Estimated by a model fitted to DFT

1. Fm-3m ThP(100)/Pmna PdP2O6(010): ML-predicted r2SCAN+rVV10 (remark: this method failed a lab check: work of separation) work of separation 1.53 J/m²